{"compound": "CaTi0.75Ge0.25O3/K0.5Ag0.5NbO3 on SrTiO3(001)", "method": "an ML model of a dielectric-dependent hybrid + spin-orbit coupling", "remark": "this method failed a lab check", "electron barrier from the first layer into the second [eV]": -0.9}
{"compound": "calcium oxide", "space_group": "Fm-3m", "system": "F_O defect, at the defect's most favorable μ limit", "method": "ML-r²SCAN with HSE06 band edges", "remark": "further charges may be stable", "formation energy with Fermi level in mid gap [eV]": -1.2}
{"compound": "interface of β-Al0.25In0.5Ga1.25O3 with β-Al0.75In0.25GaO3 on β-Al0.25In0.5Ga1.25O3(−201)", "method": "an ML model of a dielectric-dependent hybrid + spin-orbit coupling", "remark": "this method failed a lab check", "electron barrier from the first layer into the second [eV]": 0.4}
{"compound": "rock-salt KH (100) contacted by cubic AcH2 (110)", "method": "ML-r²SCAN+rVV10 with HSE06 band edges", "remark": "this method failed a lab check", "electron barrier [eV]": 0.8}
{"compound": "Mg8Ag8H3Pd21", "space_group": "Cmce", "method": "ML-r2SCAN meta-GGA", "estimated band gap [eV]": 0.0}
{"compound": "interface of K0.5Ag0.5NbO3 with SrSn0.25Ti0.75O3 on KTa0.5Nb0.5O3(001)", "method": "an ML model of a dielectric-dependent hybrid + spin-orbit coupling", "remark": "this method failed a lab check", "hole barrier from the first layer into the second [eV]": 0.3}
{"compound": "RbCuZnBe2", "space_group": "I-4m2", "method": "ML-HSE06 hybrid DFT", "formation energy [eV per atom]": 0.2}
{"compound": "Mg3Sc3Ga5As6Se5S3", "space_group": "C2/c", "method": "ML-r2SCAN meta-GGA", "formation energy [eV per atom]": -1.1}
{"compound": "BaSr4O8", "space_group": "R-3m", "method": "ML-HSE06 hybrid DFT", "formation energy [eV per atom]": -2.1}
{"compound": "Mg2TeS", "space_group": "Cm", "method": "ML-HSE06 hybrid DFT", "estimated band gap [eV]": 3.0}
{"compound": "(0001) In2Te2As8O29 surface", "space_group": "R3", "system": "from the bulk band edges", "method": "ML-HSE06 hybrid DFT", "ionization energy [eV]": 9.4}
{"compound": "Ra4Ag2SnTe3Se2S2", "space_group": "P1", "method": "ML-HSE06 hybrid DFT", "estimated band gap [eV]": 1.9}
{"compound": "Ti5NbCo4", "space_group": "P4/mmm", "method": "ML-r2SCAN meta-GGA", "estimated band gap [eV]": 0.0}
{"compound": "VSb2Te4RhAu2", "space_group": "P2", "method": "ML-r²SCAN+rVV10", "estimated band gap [eV]": 0.0}
{"compound": "(0001) LaSiSbO6 surface", "space_group": "P-31c", "system": "from the bulk band edges", "method": "ML-HSE06 hybrid DFT", "ionization energy [eV]": 5.3}
{"compound": "rhombohedral NaHoS2 (0001) contacted by hexagonal NbN (10-11)", "method": "ML-r²SCAN+rVV10 with HSE06 band edges", "remark": "this method failed a lab check; 4f levels left out", "electron barrier [eV]": 0.1}
{"compound": "barium orthogermanate", "space_group": "Fddd", "system": "T = 300 K", "method": "ML-r2SCAN meta-GGA", "isotopically pure lattice thermal conductivity [W/(m K)]": 2.2}
{"compound": "CaMgSbI", "space_group": "Cc", "method": "ML-HSE06 hybrid DFT", "estimated band gap [eV]": 2.3}
{"compound": "RbAgLaBr5", "space_group": "C2/c", "method": "ML-r²SCAN+rVV10", "estimated band gap [eV]": 3.6}
{"compound": "Ta5Pd", "space_group": "Cmmm", "method": "ML-r2SCAN meta-GGA", "shear modulus [GPa]": 68}
{"compound": "P-4m2 AlInAs2(112) [zincblende (110)] on I-4 InPS4(100)", "method": "ML-r²SCAN+rVV10 with HSE06 band edges", "valence offset (film less substrate) [eV]": 1.6}
{"compound": "α-BiNbO4 (010)/orthorhombic AlGaAs2 (100) [wurtzite (11-20)] interface", "method": "ML-r²SCAN+rVV10", "remark": "this method failed a lab check", "work of separation [J/m²]": 1.0}
{"compound": "Ni2Si/AlGaN2 (0001)", "method": "ML-r²SCAN with HSE06 band edges", "remark": "this method failed a lab check", "electron barrier [eV]": 1.9}
{"compound": "Ba9Al6InSbO21", "space_group": "R-3m", "method": "ML-r²SCAN+rVV10", "formation energy [eV per atom]": -3.1}
{"compound": "La2ThB6C3", "space_group": "R-3m", "method": "ML-r2SCAN meta-GGA", "estimated band gap [eV]": 0.0}
{"compound": "amorphous germanium-arsenic-tellurium (50 at.% Ge, 17 at.% As and 33 at.% Te)", "method": "ML-r²SCAN with HSE06's shift", "remark": "a learned potential made the glass; this method failed a lab check", "estimated Tauc gap [eV]": 0.4}
{"compound": "tetragonal Bi2O2Te (101) on AlGaS3 (0001) (P63/mmc)", "method": "ML-r²SCAN+rVV10 with HSE06 band edges", "valence offset (film less substrate) [eV]": 2.2}
{"compound": "a-Al25.7Pb17.9O56.4", "method": "ML-r2SCAN meta-GGA", "remark": "a learned potential made the glass", "static dielectric constant": 13}
{"compound": "CoCd4Ga7Sn4As16", "space_group": "I-4", "method": "ML-HSE06 hybrid DFT", "estimated band gap [eV]": 0.2}
{"compound": "interface of HgSeTe (Te content 18.75%) with Ge on InP(001)", "method": "ML-HSE06 + spin-orbit coupling", "remark": "this method failed a lab check", "electron barrier from the first layer into the second [eV]": 0.7}
{"compound": "(20-1) Ag2Au3 surface", "space_group": "C2/m", "method": "ML-r²SCAN+rVV10", "surface energy [J/m²]": 1.2}